Properties predicted by machine learning for known or invented materials:

ML-DFT-r2SCAN run on Nb4Co6Os3Ru3 (R3m) finished: predicted bandgap energy = 0.00 eV
ML-r2SCAN+rVV10 with HSE06 band edges run on CsTbZnS3 (Cmcm, #63), Tb_Zn, in the growth that favours it most (remark: further charges may be stable) finished: formation energy (EF = Eg/2) = 1.28 eV